Within ML-DFT (r2SCAN), Ti3Li2N (No. 65) is found to have an imaginary part of the interband dielectric function at 0.5 eV of 42.1.

Within ML-r2SCAN+rVV10 shifted to the HSE06 gap, KPbInCl6 (No. 149) is found to have a Δn(λ → ∞) of 0.044.